Machine-learning estimates, not calculations

CaF2 in No. 225, N hopping between interstitial positions, fluorite-type, +3 charge state by ML-estimated r2SCAN -> migration barrier 0.95 eV